Throughout this document, values are a machine-learned model's estimates of what the named functional would produce, not calculations or measurements. Some random noise has been added.

As for a complex of a single Fe interstitial and the N_i defect at nearest-neighbour separation in α-Al2O3, the neutral complex binding energy with surrogate HSE06 comes out at 5.3 eV.
For the B_i defect at the plane of contact between GdSi and SiGe(001) (remark: an idealized interface), we find the surrogate r2SCAN interface segregation energy (lowest-energy interface site minus semiconductor bulk site) to be about -2.9 eV.
In the surrogate r2SCAN description of one B atom in place of a host Ge atom located at the Ge(001)/NiGe boundary (remark: an idealized interface), the segregation energy (dopant energy at the best interface site minus that inside the semiconductor) is about -0.40 eV.
Entry for Au(111)/RuO2(110) (rutile structure) with O at an areal density of 4.3 nm^-2 between film and substrate (remark: not checked against measurements): surrogate r2SCAN relaxed separation work = 0.6 J/m2.
For reference, the surrogate HSE06 defect-pair binding energy for the Cd_Ga substitutional defect immediately neighbouring Fe at an interstitial site in InGaAs2 (P-4m2) (remark: all defects neutral) is 1.1 eV.
For a system consisting of CuZn(110) on HfO2(111) (baddeleyite structure) with an amount of H equivalent to 0.62 ML trapped beneath the film (remark: this method failed a lab check: a work of adhesion's change between two substrates), the surrogate r2SCAN+rVV10 relaxed work of separation (impurity left on the energetically preferred surface) is 0.9 J/m2.
Q: What is the surrogate r2SCAN segregation energy (final minus initial energy as the dopant leaves the semiconductor interior for the best interface site) for an interstitial Li atom at the YZn/Si(110) interface (remark: an idealized interface)? A: about -0.2 eV.
Surrogate r2SCAN | one Al atom in place of a host Si atom at the interface of alpha-FeSi2 on SiGe(001) (remark: an idealized interface) | best-site segregation energy | -1.2 eV
Based on surrogate HSE06, the defect-defect binding energy for Zr at an interstitial site in the first coordination shell of As substituting for W in WS2 (P63/mmc) (remark: all defects neutral) is estimated at 2.2 eV.
Next is substitutional B at the plane of contact between Mg2La and Si(111) (remark: an idealized interface), where surrogate r2SCAN puts the segregation energy (minimum dopant energy over interface sites minus its energy within the semiconductor) at -1.0 eV.
Question: For Pd(111) deposited over an amount of N equivalent to 0.50 ML on PdCoO2(01-12) (delafossite structure) (remark: not checked against measurements), what is the work of separation after relaxation in surrogate r2SCAN? Answer: about 0.4 J/m2.
Modelling Be on the Sr sublattice adjacent to one Ti atom in an interstitial position in tetragonal SrTiO3 with surrogate HSE06, one finds that the neutral binding energy (referenced to the two isolated neutral defects, positive if pairing is favoured) is about 2.8 eV.
For the relaxed film-substrate work of separation of TaN-ended ε-Fe2N-type Ta2N(-12-11) coated with TiN(001), with C at 0.42 monolayer coverage at the boundary (remark: not checked against measurements), surrogate r2SCAN yields 0.2 J/m².
Checked the surrogate HSE06 defect-pair binding energy (all species neutral, positive for attraction) for P substituting for O as a nearest neighbour of Ta substituting for Sc in Sc2O3 (Ia-3) and got about 3.6 eV.
Surrogate HSE06 | the nearest-neighbour pair of Ba occupying one Si site and the Ni interstitial in 3C-SiC | pair binding energy (energy of the isolated neutral defects minus that of the neutral pair) | 2.26 eV
The surrogate r2SCAN result for the energy of segregation (dopant at the optimal interface site minus dopant in the semiconductor) of a substitutional P atom placed at the Y3Au2-on-SiGe(001) interface (remark: an idealized interface) is about -1.56 eV.
